CaIn$_2$Al$_3$ (space group P6/mmm), (10$\bar{1}$0) slab by ML-r²SCAN => E$_{surf}$ 0.64 J m⁻²
rhombohedral Al$_2$O$_3$(01$\bar{1}$2) grown on C15 ZrIr$_2$(110) by ML-r2SCAN+rVV10 (remark: this method failed a lab check) => work of separation (WoS) 2.20 J m⁻²
NaGaSi (space group P4/nmm) by ML-r²SCAN => modulus of elasticity in shear 20.6 GPa
BaTi$_{0.5}$Ge$_{0.5}$O$_3$/Sr$_{0.5}$Pb$_{0.5}$SnO$_3$ heterostructure, pseudomorphic on LaInO$_3$(001) by an ML model of a dielectric-dependent hybrid + SOC (remark: this method failed a lab check) => valence-band offset (BaTi$_{0.5}$Ge$_{0.5}$O$_3$ minus Sr$_{0.5}$Pb$_{0.5}$SnO$_3$) -0.13 eV
C$_{18}$H$_{16}$FN (space group P$\bar{1}$) by ML-r²SCAN => bulk modulus B$_0$ 9.8 GPa
SnNiSe$_3$ (space group P2$_1$/m) by ML-r2SCAN+rVV10 => bulk modulus B$_0$ 38.9 GPa
amorphous La62N38 oxynitride with 10% N by ML-r2SCAN with HSE06's shift (remark: a learned potential made the glass; this method failed a lab check) => predicted Tauc gap 3.83 eV
In2O2(CN2) (space group P63/mmc) by ML-r²SCAN (remark: without LO-TO splitting) => highest-frequency Γ mode without LO–TO splitting 2260 cm⁻¹